formula & symmetry & functional & reflection dip wavelength λ$_{dip}$ [nm] \\
\hline
orthorhombic RbTi$_{8}$ & Fddd, #70 & ML-r2SCAN & 481 \\
monoclinic Mg$_{4}$Pt$_{2}$SrSn & Pc, #7 & ML-r2SCAN & 482 \\
tetragonal YRh$_{2}$Al$_{2}$ & P4/nmm, #129 & ML-r2SCAN & 590 \\
BaGaSi & P-6m2 & ML-r2SCAN & 650 \\
rhombohedral ScTiCN & R3m, #160 & ML-r2SCAN & 519 \\
Co2Ga & Cmcm & ML-r2SCAN & 477 \\
SrLaNi4Re2 & Pmma & ML-r2SCAN & 470 \\
cubic Mo$_{3}$Cr & Fm$\bar{3}$m, #225 & ML-r2SCAN & 450 \\
Sr3Mn9Al15Co2 & Cmcm & ML-r2SCAN & 471 \\
tetragonal ZrCuGeSb & P4/nmm, #129 & ML-r2SCAN & 504 \\
CaTi2S4 & Cmcm & ML-r2SCAN & 616 \\
rhombohedral CoPtSi$_{4}$ & R$\bar{3}$m, #166 & ML-r2SCAN & 578 \\
tetragonal CaTaNbIr$_{2}$ & I$\bar{4}$m2, #119 & ML-r2SCAN & 493 \\
orthorhombic Ca$_{8}$Rh$_{3}$Pt$_{2}$ & Cmmm, #65 & ML-r2SCAN & 437 \\
cubic CuNiRhGe & F$\bar{4}$3m, #216 & ML-r2SCAN & 507 \\
rhombohedral In$_{4}$Rh$_{2}$CuAl & R$\bar{3}$m, #166 & ML-r2SCAN & 557 \\
Pd4CuAl3 & R-3m & ML-r2SCAN & 427 \\
Y3Rh4Ga & R-3m & ML-r2SCAN & 454 \\
YCuGaAl & R3m & ML-r2SCAN & 497 \\
NbCrTl2 & P4/mmm & ML-r2SCAN & 499 \\
monoclinic W$_{2}$As$_{3}$ & P2$_{1}$/m, #11 & ML-r2SCAN & 522 \\
YGa2Sn2 & I4/mmm & ML-r2SCAN & 501 \\
Y4Ga7SiAg6Au2 & P-4m2 & ML-r2SCAN & 457 \\
monoclinic Sr$_{12}$Ca$_{2}$As$_{4}$Pd$_{3}$Rh$_{4}$ & C2, #5 & ML-r2SCAN & 498 \\
triclinic CaPd$_{7}$Au$_{4}$ & P$\bar{1}$, #2 & ML-r2SCAN & 472 \\
hexagonal MgCu$_{3}$Ag$_{3}$ & P6$_{3}$/m, #176 & ML-r2SCAN & 416 \\
rhombohedral SrZn$_{2}$In & R3m, #160 & ML-r2SCAN & 477 \\
tetragonal BaAuPt$_{2}$Sn & I$\bar{4}$m2, #119 & ML-r2SCAN & 518 \\
monoclinic Al$_{10}$Cu$_{3}$Sb$_{2}$Pt$_{3}$ & C2/c, #15 & ML-r2SCAN & 522 \\
orthorhombic Hf$_{3}$ZrAl$_{3}$ZnRu$_{8}$ & Pmmn, #59 & ML-r2SCAN & 610 \\
cubic TiAg$_{4}$Zn & F$\bar{4}$3m, #216 & ML-r2SCAN & 491 \\
orthorhombic SrCu$_{4}$Ni & Pmma, #51 & ML-r2SCAN & 508 \\